A fitted model's guesses for possibly hypothetical materials (not calculations).

Crystal & Symmetry & Functional & Mean lattice thermal conductivity with one isotope of each element at 300 K by the Boltzmann equation in r2SCAN [W/(m K)] \\
\hline
magnesium mercury cadmium selenide (MgHgCd$_2$Se$_4$) & No. 121 & ML-r2SCAN+rVV10 & 1.32 \\